These calculated values have been blurred a little, so none is exact

According to approximate HSE06, C on O's site next to a vacancy of O in HfO2 (Pca21) has a transition level above valence band (-2/-4) of 5.4 eV.